Within ML-r²SCAN+rVV10, trigonal AsBa2Ce2PSe2Te2 in P-3m1, no. 164 is found to have a valence-band hole effective mass of 3.9 m_e.
monoclinic BiCl4Rb in C2/c, no. 15 was studied in ML-r²SCAN+rVV10, where its valence-band hole effective mass equals 4.9 m_e.
Within ML-r²SCAN, Ca4SiTe2 in Pnma is found to have a valence-band hole effective mass of 0.90 m_e.
triclinic Al3Ca6Mg4Nb3O26Ta2 in P1, no. 1 was studied in ML-r²SCAN, where its valence-band hole effective mass equals 6.2 m_e.
monoclinic Al2GaIn9N12 in Cm, no. 8 was studied in ML-r²SCAN, where its valence-band hole effective mass equals 1.29 m_e.
Within ML-r²SCAN+rVV10, C8Cs26Br6O4S4La in P-1 is found to have a valence-band hole effective mass of 8.2 m_e.
LiYCdInBiTe6 in Cm was studied in ML-HSE06 with spin-orbit coupling where it matters, averaged at 300 K, over all directions, where its avg. m_h* at the HSE06 level equals 0.47 m_e.
orthorhombic C11H19NO5 in Pmm2, no. 25 was studied in ML-r²SCAN+rVV10, where its valence-band hole effective mass equals 6.9 m_e.
monoclinic AcCo3Ge3S9Se3Si in P2_1/c, no. 14 was studied in ML-r²SCAN+rVV10, where its valence-band hole effective mass equals 4.7 m_e.
triclinic F12MgNiSn4 in P-1, no. 2 was studied in ML-r²SCAN, where its valence-band hole effective mass equals 4.1 m_e.
Within ML-r²SCAN+U, orthorhombic potassium cuprate(III) in Immm, no. 71 is found to have a valence-band hole effective mass of 2.61 m_e.
triclinic C10H7ClSb4 in P-1, no. 2 was studied in ML-r²SCAN+rVV10, where its valence-band hole effective mass equals 1.99 m_e.
triclinic GdIMoO4 in P-1, no. 2 was studied in ML-r²SCAN, where its valence-band hole effective mass equals 0.90 m_e.
Within ML-r²SCAN, monoclinic AgS3SrY in P2_1/m, no. 11 is found to have a valence-band hole effective mass of 0.98 m_e.
tetragonal silver hexafluorotantalate in I4/m, no. 87 was studied in ML-r²SCAN, where its valence-band hole effective mass equals 8.5 m_e.
Within ML-r²SCAN+rVV10, triclinic AlGa3H4Te4 in P1, no. 1 is found to have a valence-band hole effective mass of 0.74 m_e.
trigonal CrIrO6Zn in P31c, no. 159 was studied in ML-r²SCAN+U, where its valence-band hole effective mass equals 3.04 m_e.
Within ML-r²SCAN+rVV10, tetragonal CsPuSe4 in P4/nbm, no. 125 is found to have a valence-band hole effective mass of 3.5 m_e.
trigonal Cr2LiNa3O8 in P-3m1, no. 164 was studied in ML-r²SCAN, where its valence-band hole effective mass equals 3.9 m_e.
Within ML-HSE06 with spin-orbit coupling where it matters, averaged at 300 K, over all directions, tetragonal Be4LiP3 in I-4m2, no. 119 is found to have an avg. m_h* at the HSE06 level of 0.45 m_e.
trigonal As2CsHoK2O8 in P-3m1, no. 164 was studied in ML-r²SCAN, where its valence-band hole effective mass equals 5.8 m_e.
Within ML-r²SCAN+U+rVV10, monoclinic AlO8Se2 in C2/m, no. 12 is found to have a valence-band hole effective mass of 6.8 m_e.
LiZr3GaGe2Pd2Pt in P-1 was studied in ML-r²SCAN, where its valence-band hole effective mass equals 1.28 m_e.
Within ML-r²SCAN+rVV10, trigonal AlP3Rb6 in P3m1, no. 156 is found to have a valence-band hole effective mass of 4.0 m_e.
Within ML-r²SCAN+U, monoclinic CoO6Pr2Ti in P2_1/c, no. 14 is found to have a valence-band hole effective mass of 6.5 m_e.
orthorhombic BInMn2O5 in Pbcm, no. 57 was studied in ML-r²SCAN, where its valence-band hole effective mass equals 4.8 m_e.
Within ML-r²SCAN+rVV10, monoclinic F6Ga2Hf in C2/m, no. 12 is found to have a valence-band hole effective mass of 0.90 m_e.
Within ML-r²SCAN+U, SrMn(SO4)2 in P-1 is found to have a valence-band hole effective mass of 10.7 m_e.
rhombohedral AsCaLaS in R3m, no. 160 was studied in ML-r²SCAN+rVV10, where its valence-band hole effective mass equals 0.89 m_e.
tetragonal H4K2Pt in P4_2/mnm, no. 136 was studied in ML-r²SCAN, where its valence-band hole effective mass equals 26.3 m_e.
RbH2I in Fmmm was studied in ML-r²SCAN+rVV10, where its valence-band hole effective mass equals 2.01 m_e.
triclinic AcKN8Nb3P in P-1, no. 2 was studied in ML-HSE06 with spin-orbit coupling where it matters, averaged at 300 K, over all directions, where its avg. m_h* at the HSE06 level equals 1.75 m_e.